Values estimated by a neural network for materials that may not exist (not simulated directly).

When Ra8Hg4Sn3Bi in #221 is calculated with ML-r2SCAN, the spin-orbit-corrected cohesive energy E_coh is 2.26 eV atom⁻¹.